Estimates, from a fitted model

> what's the room-temperature ML-estimated Debye temperature of CSiTi2?
680 K